These calculated values have been blurred a little, so none is exact.

The table lists the approximate r²SCAN partition energy (inside In0.5Al0.5P less inside In0.5Ga0.5P) for Sn in place of Al, Ga or In at the interface of In0.5Al0.5P on In0.5Ga0.5P(001) (1.55×10¹⁴ per cm²) as about 0.11 eV.
As for zinc substituted for aluminum or gallium at the interface between AlAs and the GaAs(001) substrate (1.56×10¹⁴ cm⁻²), the partition energy (inside AlAs less inside GaAs) with approximate r²SCAN comes out at 0.3 eV.
Q: What is the approximate HSE partition energy (inside AlN less inside GaN) for tin substituted for aluminum or gallium at the interface between AlN and the GaN(0001) substrate (2.85×10¹⁴ cm⁻²)? A: about 0.28 eV.
Applied to Mg_Ge or Mg_Si at the Si0.75Ge0.25/Si(110) interface (1.19×10¹⁴ cm⁻²) (remark: another sort of site lies lower; the alloy is an ordered stand-in), approximate HSE gives the partition energy (inside Si0.75Ge0.25 less inside Si) as -0.28 eV.
The approximate HSE number for the partition energy (inside Si0.75Ge0.25 less inside Si) of Sn_Ge or Sn_Si at the Si0.75Ge0.25/Si(001) interface (1.69×10¹⁴ cm⁻²) (remark: the alloy is an ordered stand-in) is 0.0 eV.
What does approximate r²SCAN give for the partition energy (inside Si0.5Ge0.5 less inside Si) of interstitial lithium at the interface of Si0.5Ge0.5 grown on (111)-oriented silicon (1.95×10¹⁴ cm⁻²) (remark: the alloy is an ordered stand-in)? about -0.1 eV.
